Surrogate-model predictions

According to ML-estimated HSE06, Li in an interstitial position complexed with a C-on-Si antisite (Li_i–C_Si) in 4H-SiC [P6_3mc] has a binding energy for C_Si[0] + Li_i[-] ⇌ (C_Si-Li_i)[-] (isolated defects minus complex) of 1.36 eV.
According to estimated HSE06, Mo on Ga's site next to O on Sb's site in zinc-blende GaSb [F-43m] has a binding energy for E_F = E_v + E_g/2 (isolated defects minus complex) of 0.89 eV.
At the ML-estimated HSE06 level, Li in an interstitial position complexed with a F substitutional on O (Li_i–F_O) in low quartz (SiO2) (remark: shallow levels aren't counted) shows a (2-/0) CTL above the VBM of 7.66 eV.
According to estimated r2SCAN, In diffusing interstitially in tetragonal ZrO2 (singly positive) has a migration barrier of 1.27 eV.
According to ML-HSE06, a vacant Cd site complexed with a B substitutional on Cd (Va_Cd–B_Cd) in CdTe has a binding energy for B_Cd[+] + Va_Cd[2-] ⇌ (B_Cd-Va_Cd)[-] (isolated defects minus complex) of 0.65 eV.
At the estimated HSE06 level, C on Ga's site next to F on N's site in wurtzite GaN [P63mc] (remark: shallow levels aren't counted) shows a (+/3+) CTL above the VBM of 1.98 eV.
According to ML-predicted HSE06, an O substitutional on N complexed with a Fe substitutional on Al (O_N–Fe_Al) in AlN has a binding energy for n-type limit, E_F = E_c (isolated defects minus complex) of 0.65 eV.
At the estimated HSE06 level, Mn in an interstitial position complexed with Cl in an interstitial position (Mn_i–Cl_i) in Si shows a binding energy for E_F = E_v + E_g/2 (isolated defects minus complex) of 0.6 eV.
According to estimated HSE06, a Fe substitutional on Al complexed with a Cl substitutional on O (Fe_Al–Cl_O) in α-Al2O3 [R-3c] (remark: shallow levels aren't counted) has a (2-/-) CTL above the VBM of 7.99 eV.
At the ML-estimated HSE06 level, vanadium in an interstitial position complexed with a Nb substitutional on Ti in antiferrodistortive SrTiO3 (remark: shallow levels aren't counted) shows a (+/2+) CTL above the VBM of 2.98 eV.
At the ML-predicted HSE06 level, Nb on Hf's site next to interstitial Li in monoclinic HfO2 [P21/c] (remark: shallow levels aren't counted) shows a (0/+) CTL above the VBM of 4.15 eV.
At the ML-estimated HSE06 level, Cu in an interstitial position complexed with a Mo substitutional on Ga (Cu_i–Mo_Ga) in β-Ga2O3 [C2/m] shows a binding energy for neutral pair from neutral constituents (isolated defects minus complex) of 0.29 eV.
According to ML-predicted HSE06, I on Ge's site next to W on Ge's site in zinc-blende SiGe [F-43m] (an ordered alloy) has a binding energy for E_F = E_v + E_g/2 (isolated defects minus complex) of 0.27 eV.
According to ML-estimated HSE06, Zr diffusing interstitially in bulk 2H-WSe2 (doubly positive) has a migration barrier of 1.77 eV.
According to estimated HSE06, N on O's site next to interstitial Be in ceria (CeO2) [Fm-3m] has a binding energy for N_O[5+] + Be_i[2+] ⇌ (N_O-Be_i)[7+] (isolated defects minus complex) of -0.92 eV.
According to ML-predicted HSE06, Ag on Zn's site next to a vacancy of In in InGaZnO4 [P2/m] (an ordered alloy) has a binding energy for neutral pair from neutral constituents (isolated defects minus complex) of 0.81 eV.
According to ML-estimated HSE06, Cu in an interstitial position complexed with an I substitutional on O (Cu_i–I_O) in hafnon (HfSiO4) (remark: shallow levels aren't counted) has a (3+/4+) CTL above the VBM of 0.15 eV.
At the ML-r2SCAN level, migration of the Mn_Ga–Va_Ga pair in GaAs (singly positive) shows a migration barrier of 2.28 eV.
At the ML-estimated HSE06 level, Cu in an interstitial position complexed with an Al substitutional on Sn (Cu_i–Al_Sn) in rutile SnO2 (remark: shallow levels aren't counted) shows a (+/2+) CTL above the VBM of 0.62 eV.
At the ML-predicted HSE06 level, Sr on B's site next to interstitial Cl in h-BN [P63/mmc] (remark: shallow levels aren't counted) shows a (-/0) CTL above the VBM of 4.16 eV.
At the estimated r2SCAN level, B diffusing interstitially in bixbyite Sc2O3 (singly negative) shows a migration barrier of 2.02 eV.
According to surrogate HSE06, Ni in an interstitial position complexed with a Ga substitutional on O (Ni_i–Ga_O) in sinoite (Si2N2O) has a binding energy for p-type limit, E_F = E_v (isolated defects minus complex) of -0.98 eV.
At the surrogate HSE06 level, a Ti substitutional on Hf complexed with a K substitutional on Hf (Ti_Hf–K_Hf) in ordered Hf0.5Zr0.5O2 [Pc] (atomically ordered alloy) (remark: shallow levels aren't counted) shows a (0/+) CTL above the VBM of 1.03 eV.
According to surrogate r2SCAN, Ca diffusing interstitially in zinc-blende BAs (doubly positive) has a migration barrier of 1.98 eV.
At the ML-predicted HSE06 level, a Ta substitutional on In complexed with a Mg substitutional on In (Ta_In–Mg_In) in InP shows a binding energy for neutral pair from neutral constituents (isolated defects minus complex) of 1.51 eV.
According to surrogate HSE06, a Na substitutional on Si complexed with a Mn substitutional on Si (Na_Si–Mn_Si) in beta-Si3N4 (remark: shallow levels aren't counted) has a (0/+) CTL above the VBM of 0.47 eV.
At the ML-predicted r2SCAN level, Mo diffusing interstitially in ZnTe (net charge +4) shows a migration barrier of 1.5 eV.
At the surrogate HSE06 level, a vacant Mg site complexed with a Nb substitutional on Mg (Va_Mg–Nb_Mg) in MgO (remark: shallow levels aren't counted) shows a (-/0) CTL above the VBM of 4.55 eV.
At the ML-predicted r2SCAN level, Ca diffusing interstitially in bulk 2H-MoS2 (doubly positive) shows a migration barrier of 1.37 eV.
According to estimated HSE06, a Lu substitutional on Si complexed with a La substitutional on Zr (Lu_Si–La_Zr) in ZrSiO4 [I4_1/amd] (remark: shallow levels aren't counted) has a (+/2+) CTL above the VBM of 0.1 eV.
At the ML-estimated HSE06 level, Mo on Ge's site next to interstitial C in rutile GeO2 [P42/mnm] shows a binding energy for neutral pair from neutral constituents (isolated defects minus complex) of 1.33 eV.
According to ML-predicted HSE06, a P substitutional on Se complexed with a Ni substitutional on Zn (P_Se–Ni_Zn) in ZnSe has a binding energy for Ni_Zn[0] + P_Se[+] ⇌ (Ni_Zn-P_Se)[+] (isolated defects minus complex) of 0.61 eV.